Rough figures, taken from calculations and perturbed at random.

We consider P63/m Nb3Se4(10-10) on Pm-3m LaPd3(110), for which the approximate r2SCAN+rVV10 work of separation is 1.6 J/m².
Using approximate HSE06, we find that the migration barrier (along [0 1 0]) for In migration by the interstitial mechanism in Al2O3 (C2/m, θ-phase, charge +1) is about 1.2 eV.
If approximate HSE06 is used for Si hopping between interstitial positions in zinc-blende GaSb (q=+2), the resulting migration barrier (in all three dimensions) is 1.4 eV.
Note on the Ga0.5625Al0.4375As–AlP0.1875As0.8125 heterointerface on AlP0.75Sb0.25(001): hole barrier from the first layer into the second with approximate HSE06+SOC is 0.6 eV.
Checked the approximate r2SCAN segregation energy (from the interior of GaAs) for a substitutional Be impurity (Al or Ga site) at the AlAs/GaAs(001) interface (0.78·10¹⁴ at./cm²) and got 0.1 eV.
For the solute-vacancy binding energy (positive if they attract) of Ag-vacancy-assisted migration of Ag-site W in fcc Ag (remark: The lowest form has the vacancy as far from the guest as the definition allows, so they may repel, and be kept together only by the definition), approximate r2SCAN yields about 0.0 eV.
What does approximate r2SCAN give for the binding energy (positive if they attract) (Ti_Hf(0) + v_Hf(-1) → Ti_Hf–v_Hf(-1)) of Ti on Hf's site next to a vacancy of Hf in HfO2 (Pca21) (remark: the host may rearrange around Ti_Hf–v_Hf(-1); Ti_Hf–v_Hf can rearrange into a lower defect; the host may rearrange around v_Hf(-1); v_Hf can rearrange into a lower defect)? about 0.2 eV.
